Machine-learning estimates for known or invented materials.

With ML-HSE06 with spin–orbit coupling, we obtain for the Al$_{0.5625}$In$_{0.4375}$As/InP$_{0.4375}$As$_{0.5625}$ heterojunction (substrate: InP(001)) (remark: this method failed a lab check) a barrier height for holes going from In$_{0.4375}$Al$_{0.5625}$As to InAs$_{0.5625}$P$_{0.4375}$ of -0.19 eV.